crystal & functional & n-type barrier height [eV] \\
\hline
film of cobalt (0001) on paratellurite-structured tellurium dioxide (101) & ML-r2SCAN+rVV10 with HSE06 band edges & 1.79 \\
film of copper (111) on Hf-terminated orthorhombic perovskite-structured strontium hafnate (010) & ML-r2SCAN+rVV10 with HSE06 band edges & 2.58 \\
film of nickel monoaluminide (110) on wolframite-structured zinc tungstate (010) & ML-r2SCAN+rVV10 with HSE06 band edges & 0.41 \\
film of calcium (001) on orthorhombic perovskite-structured lanthanum scandate (001) & ML-r2SCAN+rVV10 with HSE06 band edges & 1.25 \\
film of palladium (001) on hafnium oxide ($\bar{1}$11) (baddeleyite type) & ML-r2SCAN+rVV10 with HSE06 band edges & 2.56 \\
film of thallium (0001) on TiO2-terminated cubic perovskite-structured barium titanate (001) & ML-r2SCAN+rVV10 with HSE06 band edges & -0.03 \\
film of copper (001) on zircon-structured hafnium silicate (101) & ML-r2SCAN+rVV10 with HSE06 band edges & 3.52 \\
Pt(111) on LiTaO3(11−20) (lithium niobate structure) & ML-r2SCAN+rVV10 with HSE06 band edges & 2.08 \\